Ba(OH)I [R3c], at 300 K | ML-r2SCAN | lattice thermal conductivity without isotope scattering: 1.6 W/mK
monoclinic Ge10H12N4O3 [P21] | ML-r2SCAN+rVV10 | hole effective mass: 2.2 m0
1L MoSi2N4/As (01-12) interface | ML-r2SCAN+rVV10 with HSE06 band edges (remark: this method failed a lab check) | n-type Schottky barrier height: 0.8 eV
orthorhombic C14H12Ag2N8O2 [Aea2] | ML-HSE06 | predicted band gap: 3.0 eV
Cs2Ge(BrO3)6 [R-3], at 300 K | ML-r2SCAN | lattice thermal conductivity without isotope scattering: 1.1 W/mK
trigonal Bi4As2S3 [P-3m1] | ML-r2SCAN+D4 | modulus of rigidity (G): 22 GPa
1L ZrS3/Ag (111) interface | ML-r2SCAN+rVV10 with HSE06 band edges (remark: this method failed a lab check) | n-type Schottky barrier height: 0.0 eV
Fm-3m Au(111) on I-42d AgAlSe2(103), fit 2 | ML-r2SCAN+rVV10 with HSE06 band edges (remark: this method failed a lab check) | n-type Schottky barrier height: 1.1 eV